Estimated by a model fitted to DFT

ML-predicted r2SCAN+rVV10 predicts that Sn(100) on top of Y2O3(110) (remark: this method failed a lab check: work of separation) has a work of separation of 0.82 J/m².